A fitted model's guesses for materials that may not exist:

Task: estimate the ML-DFT (r2SCAN) result for monoclinic Sc2Ag3YSe6 (C2/m, No. 12) (at 300 K).
Answer: isotope-pure lattice thermal conductivity (LTC) 0.67 W m⁻¹ K⁻¹

Task: estimate the ML-DFT (r2SCAN) result for rhombohedral SrSiB2O6 (R-3, No. 148).
Answer: isotope-pure κph at T = 300 K, averaged over directions (BTE, r2SCAN) 11.1 W m⁻¹ K⁻¹

Task: estimate the ML-DFT (r2SCAN) result for monoclinic In3Ca4SeN3O7 (P2, No. 3) (at 300 K).
Answer: isotope-pure lattice thermal conductivity (LTC) 4.6 W m⁻¹ K⁻¹

Q: What does ML-r²SCAN+rVV10 give for monoclinic Ga2Ag2TeSe3 (C2, No. 5) (at 300 K)?
A: The isotope-pure lattice thermal conductivity (LTC) is 0.64 W m⁻¹ K⁻¹.

Task: estimate the ML-r²SCAN+rVV10 result for orthorhombic tin monosulfide (SnS) (Pnma, No. 62) (at 300 K).
Answer: isotope-pure lattice thermal conductivity (LTC) 2.50 W m⁻¹ K⁻¹

Q: What does ML-r²SCAN+U give for rhombohedral Sm7Co3O13I (R3c, No. 161) (at 300 K)?
A: The isotope-pure lattice thermal conductivity (LTC) is 2.15 W m⁻¹ K⁻¹.

Task: estimate the ML-DFT (r2SCAN) result for tetragonal Ga2GeW3Se8 (I-42d, No. 122) (at 300 K).
Answer: isotope-pure lattice thermal conductivity (LTC) 6.4 W m⁻¹ K⁻¹

Task: estimate the ML-DFT (r2SCAN) result for triclinic Sc7YO12 (P1, No. 1) (temperature: 300).
Answer: isotope-pure κph at T = 300 K, averaged over directions (BTE, r2SCAN) 8.0 W m⁻¹ K⁻¹

Task: estimate the ML-DFT (r2SCAN) result for ErAsO4 (C2/c) (at 300 K).
Answer: isotope-pure lattice thermal conductivity (LTC) 7.5 W m⁻¹ K⁻¹

Q: What does ML-DFT (r2SCAN) give for monoclinic UAcLiO5 (C2/c, No. 15) (temperature: 300)?
A: The isotope-pure κph at T = 300 K, averaged over directions (BTE, r2SCAN) is 3.4 W m⁻¹ K⁻¹.

Task: estimate the ML-r²SCAN+rVV10 result for KPdCrSe4 (R3) (at 300 K).
Answer: isotope-pure lattice thermal conductivity (LTC) 2.07 W m⁻¹ K⁻¹

Task: estimate the ML-DFT (r2SCAN) result for orthorhombic Ho3SbO7 (C2221, No. 20) (at 300 K).
Answer: isotope-pure lattice thermal conductivity (LTC) 2.43 W m⁻¹ K⁻¹

Task: estimate the ML-DFT (r2SCAN) result for monoclinic ZnSr2GeTeS3 (Cm, No. 8).
Answer: isotope-pure κph at T = 300 K, averaged over directions (BTE, r2SCAN) 1.34 W m⁻¹ K⁻¹

Q: What does ML-DFT (r2SCAN) give for La2GeTe4 (Pnma)?
A: The isotope-pure κph at T = 300 K, averaged over directions (BTE, r2SCAN) is 0.55 W m⁻¹ K⁻¹.

Q: What does ML-r²SCAN+rVV10 give for trigonal BiPbO2F (P3m1, No. 156) (at 300 K)?
A: The isotope-pure lattice thermal conductivity (LTC) is 2.29 W m⁻¹ K⁻¹.

Q: What does ML-DFT (r2SCAN) give for tetragonal Bi2Ge2O7 (P41212, No. 92) (temperature: 300)?
A: The isotope-pure κph at T = 300 K, averaged over directions (BTE, r2SCAN) is 1.22 W m⁻¹ K⁻¹.

Task: estimate the ML-r²SCAN+rVV10 result for orthorhombic SnBaCu2Te2Se2 (Fmm2, No. 42) (at 300 K).
Answer: isotope-pure lattice thermal conductivity (LTC) 1.19 W m⁻¹ K⁻¹

Q: What does ML-r²SCAN+U give for tetragonal CoCa2O2Cl2 (I4/mmm, No. 139) (at 300 K)?
A: The isotope-pure lattice thermal conductivity (LTC) is 3.9 W m⁻¹ K⁻¹.

Q: What does ML-DFT (r2SCAN) give for NaYFeH6 (F-43m) (temperature: 300)?
A: The isotope-pure κph at T = 300 K, averaged over directions (BTE, r2SCAN) is 12.4 W m⁻¹ K⁻¹.

Task: estimate the ML-DFT (r2SCAN) result for Sc6Au6O17 (P312) (at 300 K).
Answer: isotope-pure lattice thermal conductivity (LTC) 5.1 W m⁻¹ K⁻¹

Q: What does ML-r²SCAN+rVV10 give for cubic SnMg2GeP4 (Fm-3m, No. 225) (temperature: 300)?
A: The isotope-pure κph at T = 300 K, averaged over directions (BTE, r2SCAN) is 7.0 W m⁻¹ K⁻¹.

Q: What does ML-r²SCAN+U give for orthorhombic GaYCa2O5 (Pnma, No. 62) (at 300 K)?
A: The isotope-pure lattice thermal conductivity (LTC) is 3.3 W m⁻¹ K⁻¹.

Q: What does ML-DFT (r2SCAN) give for tetragonal CdBeMg2S4 (P-42m, No. 111) (temperature: 300)?
A: The isotope-pure κph at T = 300 K, averaged over directions (BTE, r2SCAN) is 11.7 W m⁻¹ K⁻¹.

Task: estimate the ML-r²SCAN+rVV10 result for cubic Rh2ZnSe4 (Fd-3m, No. 227) (temperature: 300).
Answer: isotope-pure κph at T = 300 K, averaged over directions (BTE, r2SCAN) 16.2 W m⁻¹ K⁻¹

Task: estimate the ML-DFT (r2SCAN) result for LiAgIn2Te4 (Pc).
Answer: isotope-pure κph at T = 300 K, averaged over directions (BTE, r2SCAN) 1.96 W m⁻¹ K⁻¹

Q: What does ML-DFT (r2SCAN) give for orthorhombic Ba2OH6 (Pnn2, No. 34) (at 300 K)?
A: The isotope-pure lattice thermal conductivity (LTC) is 2.26 W m⁻¹ K⁻¹.

Task: estimate the ML-r²SCAN+rVV10 result for triclinic ZrLu2Ca4Te2S7 (P-1, No. 2) (at 300 K).
Answer: isotope-pure lattice thermal conductivity (LTC) 3.3 W m⁻¹ K⁻¹

Q: What does ML-DFT (r2SCAN) give for Ga3AgS4 (I212121)?
A: The isotope-pure κph at T = 300 K, averaged over directions (BTE, r2SCAN) is 1.72 W m⁻¹ K⁻¹.

Q: What does ML-r²SCAN+rVV10 give for triclinic Zn2Al8Te8Se3 (P-1, No. 2) (temperature: 300)?
A: The isotope-pure κph at T = 300 K, averaged over directions (BTE, r2SCAN) is 4.4 W m⁻¹ K⁻¹.

Task: estimate the ML-DFT (r2SCAN) result for triclinic Ag3Te2PS2 (P-1, No. 2) (at 300 K).
Answer: isotope-pure lattice thermal conductivity (LTC) 0.33 W m⁻¹ K⁻¹

Task: estimate the ML-DFT (r2SCAN) result for orthorhombic CuRbTeS3 (Pbca, No. 61) (at 300 K).
Answer: isotope-pure lattice thermal conductivity (LTC) 0.71 W m⁻¹ K⁻¹

Task: estimate the ML-DFT (r2SCAN) result for tetragonal ZnBa2TeO6 (I4/mmm, No. 139) (at 300 K).
Answer: isotope-pure lattice thermal conductivity (LTC) 3.5 W m⁻¹ K⁻¹